Sm₂TcAl₃ intermetallic (P6₃/mmc, no. 194), (0001) surface plane
functional: ML-RPBE
RPBE ΔE_ads(*N): -1.29 eV

Ni₃Rh₂AgGa₄Sb (P4/nmm, no. 129), (100) surface plane
functional: an ML model of the study of adsorption in HSE06+D4 (starting from r2SCAN's structures)
adsorption energy of hydrogen from HSE06 with the D4 dispersion correction: -0.56 eV

Ti₃RhC (titanium rhodium carbide) (Imma, no. 74), (103) surface plane
functional: ML-RPBE
RPBE ΔE_ads(*S): -3.09 eV

IrTi3N2 (P63/mmc), (10-10) surface
functional: ML-r2SCAN
r²SCAN adsorption energy of H: -0.86 eV

Ni4SnGe (Pmn21), (210) surface
functional: ML-r2SCAN
ΔE_ads(NH₃) at the r²SCAN level: -0.87 eV

Tm3GeN (Pm-3m), (100) surface
functional: ML-RPBE
RPBE ΔE_ads(*H): -0.71 eV

Sr₂BeZn₃P₄ (strontium beryllium zinc phosphide) (P3̄m1, no. 164), (112̄0) surface plane
functional: an ML model of the study of adsorption in HSE06 (starting from r2SCAN's structures)
E_ads of CO (HSE06): -0.53 eV

TaNbPt2 (I4/mmm), (112) surface
functional: ML-RPBE
RPBE ΔE_ads(*O): -1.62 eV